NiAl (110) on a LiF (110) (rock salt type) substrate
functional: ML-r2SCAN+rVV10 with HSE06 band edges
Schottky barrier height for electrons: 5.41 eV

Ti(0001) on YAlO3(100) (orthorhombic perovskite structure)
functional: ML-r2SCAN+rVV10 with HSE06 band edges
Schottky barrier height for electrons: 2.42 eV

Pt (111) on an YAlO3 (001) (orthorhombic perovskite type) substrate
functional: ML-r2SCAN+rVV10 with HSE06 band edges
Schottky barrier height for electrons: 4.23 eV

Au (001) on a MgAl2O4 (001) (spinel type) substrate
functional: ML-r2SCAN+rVV10 with HSE06 band edges
Schottky barrier height for electrons: 3.78 eV

Tl (0001) on a Hf-terminated SrHfO3 (101) (orthorhombic perovskite type) substrate
functional: ML-r2SCAN+rVV10 with HSE06 band edges
Schottky barrier height for electrons: 2.36 eV

Pt (111) on a LaOBr (001) (matlockite type) substrate
functional: ML-r2SCAN+rVV10 with HSE06 band edges
Schottky barrier height for electrons: 2.29 eV

CuPd (110) on a MgWO4 (−111) (wolframite type) substrate
functional: ML-r2SCAN+rVV10 with HSE06 band edges
Schottky barrier height for electrons: 1.07 eV

Tl (0001) on a Ti-terminated CaTiO3 (010) (orthorhombic perovskite type) substrate
functional: ML-r2SCAN+rVV10 with HSE06 band edges
Schottky barrier height for electrons: 0.30 eV

Pd (111) on a HfO2 (110) (polar orthorhombic hafnia structure) substrate
functional: ML-r2SCAN+rVV10 with HSE06 band edges
Schottky barrier height for electrons: 3.47 eV

Cu (111) on an YTaO4 (−111) (M′-fergusonite type) substrate
functional: ML-r2SCAN+rVV10 with HSE06 band edges
Schottky barrier height for electrons: 1.80 eV

Cu3Au(111) on ZrSiO4(100) (zircon structure)
functional: ML-r2SCAN+rVV10 with HSE06 band edges
Schottky barrier height for electrons: 2.11 eV

Zn (0001) on an YF3 (010) (β-YF3 type) substrate
functional: ML-r2SCAN+rVV10 with HSE06 band edges
Schottky barrier height for electrons: 3.57 eV

Mg(0001) on CaF2(111) (fluorite structure)
functional: ML-r2SCAN+rVV10 with HSE06 band edges
Schottky barrier height for electrons: 2.46 eV

TiN (001) on a SrF2 (110) (fluorite type) substrate
functional: ML-r2SCAN+rVV10 with HSE06 band edges
Schottky barrier height for electrons: 2.10 eV

Ti (0001) on a La-terminated La2SiO5 (010) (X1 oxyorthosilicate type) substrate
functional: ML-r2SCAN+rVV10 with HSE06 band edges
Schottky barrier height for electrons: 1.55 eV

Pd (111) on an YOF (0001) (rhombohedral oxyfluoride type) substrate
functional: ML-r2SCAN+rVV10 with HSE06 band edges
Schottky barrier height for electrons: 3.85 eV

Mg (0001) on a Li2SiO3 (100) (lithium metasilicate type) substrate
functional: ML-r2SCAN+rVV10 with HSE06 band edges
Schottky barrier height for electrons: 2.47 eV

Y (0001) on a CaSnO3 (001) (orthorhombic perovskite type) substrate
functional: ML-r2SCAN+rVV10 with HSE06 band edges
Schottky barrier height for electrons: 0.07 eV

Fe (110) on a Sr-terminated SrZrO3 (101) (orthorhombic perovskite type) substrate
functional: ML-r2SCAN+rVV10 with HSE06 band edges
Schottky barrier height for electrons: 1.34 eV

Na (110) on a PbO (001) (litharge type) substrate
functional: ML-r2SCAN+rVV10 with HSE06 band edges
Schottky barrier height for electrons: 0.15 eV

Pd(001) on Li3PO4(110) (lithiophosphate structure)
functional: ML-r2SCAN+rVV10 with HSE06 band edges
Schottky barrier height for electrons: 5.02 eV

Sr (001) on an Al2O3 (0001) (corundum structure) substrate
functional: ML-r2SCAN+rVV10 with HSE06 band edges
Schottky barrier height for electrons: 2.66 eV

Cu (111) on an YF3 (001) (β-YF3 type) substrate
functional: ML-r2SCAN+rVV10 with HSE06 band edges
Schottky barrier height for electrons: 4.50 eV

Mo (110) on an YF3 (010) (β-YF3 type) substrate
functional: ML-r2SCAN+rVV10 with HSE06 band edges
Schottky barrier height for electrons: 3.44 eV

TiAl(101) on GeO2(0001) (quartz structure)
functional: ML-r2SCAN+rVV10 with HSE06 band edges
Schottky barrier height for electrons: 0.61 eV

Mo(110) on PbO(001) (litharge structure)
functional: ML-r2SCAN+rVV10 with HSE06 band edges
Schottky barrier height for electrons: 0.60 eV

Ti (0001) on a ScPO4 (100) (zircon type) substrate
functional: ML-r2SCAN+rVV10 with HSE06 band edges
Schottky barrier height for electrons: 1.77 eV

Rh (001) on an YTaO4 (010) (M′-fergusonite type) substrate
functional: ML-r2SCAN+rVV10 with HSE06 band edges
Schottky barrier height for electrons: 1.57 eV

TiN (001) on a Si2N2O (110) (sinoite type) substrate
functional: ML-r2SCAN+rVV10 with HSE06 band edges
Schottky barrier height for electrons: 3.67 eV

CuZn (110) on a MgCO3 (10−14) (calcite type) substrate
functional: ML-r2SCAN+rVV10 with HSE06 band edges
Schottky barrier height for electrons: 2.85 eV

V(110) on CaZrO3(001) (orthorhombic perovskite structure)
functional: ML-r2SCAN+rVV10 with HSE06 band edges
Schottky barrier height for electrons: 0.91 eV

Cu3Au (111) on an In2O3 (110) (bixbyite structure) substrate
functional: ML-r2SCAN+rVV10 with HSE06 band edges
Schottky barrier height for electrons: 0.09 eV